# Output of a DFT surrogate for possibly hypothetical materials (not first-principles results)

Calculations on Cu4Sc5Zn (space group #123) with ML-r2SCAN yield a position of the lowest plasmon resonance of 13 eV.
Calculations on B2CuMnTa (space group #12) with ML-r2SCAN yield a position of the lowest plasmon resonance of 22 eV.
Calculations on CuIr5Sc6 (space group #186) with ML-r2SCAN yield a position of the lowest plasmon resonance of 13 eV.
Calculations on Hf2TaC3 (space group P-3m1) with ML-r2SCAN yield a position of the lowest plasmon resonance of 22 eV.
With ML-r2SCAN, we obtain for Ra3O2Cl (space group Cmcm) a position of the lowest plasmon resonance of 1 eV.
Calculations on Co2Ga3Rh (space group #63) with ML-r2SCAN yield a position of the lowest plasmon resonance of 18 eV.
With ML-r2SCAN, we obtain for AgSr2Zn2 (space group #15) a position of the lowest plasmon resonance of 9 eV.
With ML-r2SCAN, we obtain for Ge2PtRuY2 (space group #26) a position of the lowest plasmon resonance of 16 eV.
Calculations on In2Y3Zn9 (space group #71) with ML-r2SCAN yield a position of the lowest plasmon resonance of 13 eV.
Calculations on BiPt2Se2 (space group #11) with ML-r2SCAN yield a position of the lowest plasmon resonance of 17 eV.
With ML-r2SCAN, we obtain for ErMgSi2 (space group #141) a position of the lowest plasmon resonance of 16 eV.
Calculations on AsAuMg6Sr2 (space group #166) with ML-r2SCAN yield a position of the lowest plasmon resonance of 10 eV.
Calculations on AgHfPd (space group #129) with ML-r2SCAN yield a position of the lowest plasmon resonance of 11 eV.
With ML-r2SCAN, we obtain for Ga5HoRh (space group #123) a position of the lowest plasmon resonance of 15 eV.
Calculations on Ta2NbFe3C6 (space group P4/nmm) with ML-r2SCAN yield a position of the lowest plasmon resonance of 21 eV.
Calculations on Pd3Sc2Te4Zr (space group #160) with ML-r2SCAN yield a position of the lowest plasmon resonance of 16 eV.
Calculations on La4RhSn12 (space group R3) with ML-r2SCAN yield a position of the lowest plasmon resonance of 13 eV.
Calculations on Ag3CeSn4Sr2 (space group #115) with ML-r2SCAN yield a position of the lowest plasmon resonance of 12 eV.
With ML-r2SCAN, we obtain for AlCuIrPt (space group #216) a position of the lowest plasmon resonance of 20 eV.
Calculations on Sc4Se8SrY3 (space group #166) with ML-r²SCAN+rVV10 yield a position of the lowest plasmon resonance of 8 eV.
With ML-r2SCAN, we obtain for Cr6InW5 (space group #71) a position of the lowest plasmon resonance of 19 eV.
With ML-r2SCAN, we obtain for AgCoIrZn (space group #216) a position of the lowest plasmon resonance of 15 eV.
With ML-r2SCAN, we obtain for AlCu4La2V (space group #164) a position of the lowest plasmon resonance of 12 eV.
With ML-r2SCAN, we obtain for In3Pt2Ti3 (space group #189) a position of the lowest plasmon resonance of 13 eV.